Machine-learning estimates, not calculations

1. ThTe(111) [Pm$\bar{3}$m]/Ti$_{2}$AlC(0001) [P6$_{3}$/mmc] junction: surrogate r2SCAN+rVV10 interface separation energy 2.68 J/m²
2. ZnS(0001)A [P6$_{3}$mc]/Bi$_{2}$Te$_{2}$S(0001) [R$\bar{3}$m] junction: surrogate r2SCAN+rVV10 interface separation energy 0.22 J/m²
3. HfN(100) [Fm$\bar{3}$m]/RhSi(110) [P2$_{1}$3] junction: surrogate r2SCAN+rVV10 interface separation energy 2.31 J/m²
4. LaZn$_{5}$(10$\bar{1}$0) [P6/mmm]/Nb$_{2}$Se$_{9}$(001) [P$\bar{1}$] junction: surrogate r2SCAN+rVV10 (remark: this method failed a lab check: work of separation) interface separation energy 2.26 J/m²
5. ScPt$_{3}$(100) [Pm$\bar{3}$m]/CaSnO$_{3}$(10$\bar{1}$4) [R$\bar{3}$] junction: surrogate r2SCAN+rVV10 (remark: this method failed a lab check: work of separation) interface separation energy 2.17 J/m²
6. I4/mmm TiGa3(112) on P42/mnm CoF2(110): surrogate r2SCAN+rVV10 (remark: this method failed a lab check: work of separation) interface separation energy 1 J/m²
7. Cr$_{5}$B$_{3}$(001) [I4/mcm]/CdO(100) [Fm$\bar{3}$m] junction: surrogate r2SCAN+rVV10 (remark: this method failed a lab check: work of separation) interface separation energy 3.68 J/m²
8. Ti$_{2}$AlC(0001) [P6$_{3}$/mmc]/InGaN$_{2}$(100) [Pmc2$_{1}$] [wurtzite (11-20)] junction: surrogate r2SCAN+rVV10 (remark: this method failed a lab check: work of separation) interface separation energy 4.19 J/m²
9. HfC(100) [Fm$\bar{3}$m]/CaTi$_{2}$O$_{4}$(001) [Cmcm] junction: surrogate r2SCAN+rVV10 interface separation energy 1.28 J/m²
10. Ti$_{2}$InN(0001) [P6$_{3}$/mmc]/HgPo(100) [Fm$\bar{3}$m] junction: surrogate r2SCAN+rVV10 interface separation energy 3.29 J/m²
11. SrMg(100) [Pm$\bar{3}$m]/MgO(100) [Fm$\bar{3}$m] junction: surrogate r2SCAN+rVV10 (remark: this method failed a lab check: work of separation) interface separation energy 0.63 J/m²
12. PdCoO$_{2}$(0001) [R$\bar{3}$m]/Tm(0001) [P6$_{3}$/mmc] junction: surrogate r2SCAN+rVV10 interface separation energy 6.53 J/m²
13. Pt(111)/B-terminated W$_{2}$B(001) stack: surrogate r2SCAN+rVV10 (remark: this method has passed no lab check, and failed one on pairs that react) work of interfacial separation per unit area 4.5 J/m²
14. YPt$_{3}$(100) [Pm$\bar{3}$m]/Al(111) [Fm$\bar{3}$m] junction: surrogate r2SCAN+rVV10 interface separation energy 4.46 J/m²
15. ScGe(010) [Cmcm]/RbBr(100) [Fm$\bar{3}$m] junction: surrogate r2SCAN+rVV10 (remark: this method failed a lab check: work of separation) interface separation energy 0.29 J/m²
16. InTe(111) [Fm$\bar{3}$m]/ZrS$_{2}$(0001) [P$\bar{3}$m1] junction: surrogate r2SCAN+rVV10 (remark: this method failed a lab check: work of separation) interface separation energy 0.42 J/m²
17. TaRu(110) [P4/mmm]/Li$_{2}$Te(110) [Fm$\bar{3}$m] junction: surrogate r2SCAN+rVV10 (remark: this method failed a lab check: work of separation) interface separation energy 1.39 J/m²
18. Fm-3m Ni(110) on R32 Ni3Se2(01-12): surrogate r2SCAN+rVV10 interface separation energy 3.4 J/m²
19. BP(100) [F$\bar{4}$3m]/PbSe(100) [Fm$\bar{3}$m] junction: surrogate r2SCAN+rVV10 interface separation energy 1.94 J/m²
20. Mo$_{5}$Si$_{3}$(110) [I4/mcm]/NbIr(101) [P4/mmm] junction: surrogate r2SCAN+rVV10 interface separation energy 4.45 J/m²
21. V$_{3}$S(110) [I$\bar{4}$2m]/Cu$_{3}$VS$_{4}$(110) [P$\bar{4}$3m] junction: surrogate r2SCAN+rVV10 (remark: this method failed a lab check: work of separation) interface separation energy 1.53 J/m²
22. Fm-3m SrSe(100) on Pnma MgB4(101): surrogate r2SCAN+rVV10 interface separation energy 1.08 J/m²
23. MoO$_{2}$(10$\bar{1}$) [P2$_{1}$/c]/Hf$_{3}$Ge$_{2}$(110) [P4/mbm] junction: surrogate r2SCAN+rVV10 interface separation energy 3.86 J/m²
24. NaCl(110) [Fm$\bar{3}$m]/SrHfO$_{3}$(010) [Pnma] junction: surrogate r2SCAN+rVV10 interface separation energy 1 J/m²